Neural-network predictions for real and hypothetical materials:

When Cu$_3$TaSe$_2$As$_2$ (Cmm2) is calculated with ML-DFT-r2SCAN (remark: probably metallic, and in good metals electrons carry most of the heat), the minimum lattice thermal conductivity is 0.48 W/(m K).